Surrogate-model predictions

At the ML-predicted r2SCAN level, Sc hopping between interstitial positions in orthorhombic YF3 (q = +3) shows a migration barrier of 1.75 eV. According to ML-predicted HSE06, Sr_{Ga}–Sc_{Ga} in wurtzite GaN (space group P63mc) has an association energy (positive if bound) for neutral defects of 0.06 eV. At the ML-predicted HSE06 level, Ag on Hf's site next to S on O's site in monoclinic HfO2 (space group P21/c) shows an association energy (positive if bound) for neutral defects of 4.28 eV. At the surrogate HSE06 level, Fe_{La}–C_{La} in hexagonal La2O3 (remark: shallow levels aren't counted) shows a (0/2-) CTL above the VBM of 4.01 eV. At the estimated HSE06 level, Sr_{Ga}–Hf_{Ga} in β-Ga2O3 (space group C2/m) shows an association energy (positive if bound) for (Hf_{Ga}–Sr_{Ga})^• from Hf_{Ga}^• + Sr_{Ga}^× of 0.23 eV. According to ML-predicted HSE06, C_{i}–As_{Ge} in Ge-I has an association energy (positive if bound) for (As_{Ge}–C_{i})′ from As_{Ge}^• + C_{i}′ + e⁻ of 0.76 eV. According to ML-estimated HSE06, Zn_{Al}–Se_{O} in theta-Al2O3 has an association energy (positive if bound) for (Se_{O}–Zn_{Al})^••• from Se_{O}^•• + Zn_{Al}^• of 2.36 eV. According to ML-estimated HSE06, W_{Zr}–P_{O} in monoclinic ZrO2 (remark: shallow levels aren't counted) has a (5+/+) CTL below the CBM of 3.22 eV.